Q: What does ML-r2SCAN meta-GGA give for monoclinic Pd<sub>4</sub>Fe in C2/m (remark: without LO-TO splitting)?
A: The top zone-centre optical mode is 228 cm⁻¹.

Q: What does ML-r²SCAN+rVV10 give for amorphous W50Te50 oxide (remark: a learned potential made the glass)?
A: The mass per unit volume is 6.00 g/cm3.

Q: What does ML-r²SCAN+rVV10 with HSE06 band edges give for a Mg vacancy in trigonal CdMgSe<sub>2</sub> in P3m1 (optimal growth conditions for forming the defect) (remark: further charges may be stable)?
A: The ΔH<sub>f</sub> (E<sub>F</sub> = E<sub>VBM</sub> + E<sub>g</sub>/2) is 1.80 eV.

Q: What does ML-r²SCAN with HSE06 band edges give for a Se vacancy in rhombohedral Al<sub>2</sub>MgSe<sub>4</sub> in R-3m (remark: further charges may be stable)?
A: The acceptor ionization energy (0/-) is 1.85 eV.

Q: What does ML-r2SCAN meta-GGA give for the (10-10) surface of KNaNb2O6 in P321 (from the bulk band edges)?
A: The ionization potential is 6.77 eV.

Task: estimate the ML-DD-RSH-CAM result for O on Se's site in SiSe2 in P21/c (remark: further charges may be stable).
Answer: (+/0) donor level above the valence band 0.22 eV

Task: estimate the ML-r²SCAN with hybrid band edges result for Hf<sub>x</sub>Sn<sub>1−x</sub>O<sub>2</sub> (x = 0.7) on a GaN substrate (remark: a learned potential made the glass; this method failed a lab check).
Answer: electron tunneling barrier 0.61 eV

Task: estimate the ML-r²SCAN+rVV10 with HSE06 band edges result for 1L-SnSe<sub>2</sub> on a PdBi<sub>2</sub> electrode (remark: this method failed a lab check).
Answer: Schottky barrier height for electrons 0.08 eV